formula & space group & method & σ_abs/V for a small spherical nanoparticle in water at λ = 400–700 nm [μm²/μm³] \\
\hline
tetragonal Y2Ni4InGa3 & P-4m2 & ML-DFT (r2SCAN) & 23.9 \\
orthorhombic La2Pt2Ga & Imm2 & ML-DFT (r2SCAN) & 19.2 \\
orthorhombic InPd3 & Cmcm & ML-DFT (r2SCAN) & 20.5 \\
LaMg4Ga2Ag2 & R-3c & ML-DFT (r2SCAN) & 13.9 \\
Y2Pd4Zn3 & C2/m & ML-DFT (r2SCAN) & 21.7 \\
orthorhombic LaTa4Al5Rh2Au4 & Immm & ML-DFT (r2SCAN) & 13.7 \\
orthorhombic CuC5 & Cmmm & ML-r2SCAN+rVV10 & 22.1 \\
Eu2Ag4Sn3Sb & P-4m2 & ML-DFT (r2SCAN) & 19.0 \\
monoclinic Ca6As2PS & P2_1/c & ML-r2SCAN+rVV10 & 5.72 \\
rhombohedral Y3Nb7Cu2 & R-3m & ML-DFT (r2SCAN) & 13.5 \\
Ba4MgIn2Pd8Pt2 & R-3m & ML-DFT (r2SCAN) & 19.2 \\
orthorhombic Ni2PtSi6 & Immm & ML-DFT (r2SCAN) & 11.3 \\
RaAuGa3 & I4mm & ML-DFT (r2SCAN) & 18.4 \\
tetragonal BaAl5Fe6Ni5 & P4/mmm & ML-DFT (r2SCAN) & 18.2 \\
tetragonal CoRh2CuN & P4/mmm & ML-DFT (r2SCAN) & 16.5 \\
monoclinic ZnSn2Ge4B20W10 & Cm & ML-DFT (r2SCAN) & 10.3 \\
orthorhombic RhAlSn4 & Immm & ML-DFT (r2SCAN) & 10.4 \\
monoclinic Si4Au5Ga & C2/m & ML-DFT (r2SCAN) & 14.0 \\
monoclinic Sc6VCNF3 & Pm & ML-DFT (r2SCAN) & 19.7 \\
tetragonal Sr2Pd3BSb4 & P-4m2 & ML-DFT (r2SCAN) & 20.2 \\
trigonal CuSeS & P3m1 & ML-r2SCAN+rVV10 & 26.6 \\
hexagonal Pt2Au3Ge2 & P6_3/mmc & ML-DFT (r2SCAN) & 17.2 \\
La5AlTe4 & I4/m & ML-r2SCAN+rVV10 & 20.5 \\
Ta3Ge2Ir9Rh & I4/mmm & ML-DFT (r2SCAN) & 7.63 \\